Surrogate-model predictions

When Pm-3n V3Ge(110) on Pnma CoB(210) is calculated with estimated r²SCAN+rVV10, the ideal work of separation (W_sep) is 5.2 J/m².
When the Ga2O3(0001) (corundum structure)/Be(0001) interface is calculated with estimated r²SCAN+rVV10 (remark: this method failed a lab check: a work of adhesion's change between two substrates), the separation work is 1.6 J/m².
We ran estimated r²SCAN+rVV10 on P6_3/mmc Co(10-10) deposited on R-3 ScCl3(0001) (remark: this method failed a lab check: work of separation) and found that its ideal work of separation (W_sep) is 0.5 J/m².
We ran estimated r²SCAN+rVV10 on the Sc-terminated ScB2(0001) (aluminium diboride structure)/TiAl(101) interface (remark: this method has passed no lab check, and failed one on pairs that react) and found that its separation work is 3.1 J/m².
When Im-3m W(110) deposited on R-3m RbLaSe2(0001) is calculated with estimated r²SCAN+rVV10 (remark: this method failed a lab check: work of separation), the ideal work of separation (W_sep) is 0.3 J/m².
When P6_3/mmc Ru(0001) deposited on P6_3/mcm Sc5Ge3(10-10) is calculated with estimated r²SCAN+rVV10, the ideal work of separation (W_sep) is 4.2 J/m².
We ran estimated r²SCAN+rVV10 on P-62m Pd2Ge(11-21) deposited on Pnma NiSi(111) and found that its ideal work of separation (W_sep) is 3 J/m².
When Pmmn Ag3Sn(021) deposited on Imma BaAg2(011) is calculated with estimated r²SCAN+rVV10, the ideal work of separation (W_sep) is 1.4 J/m².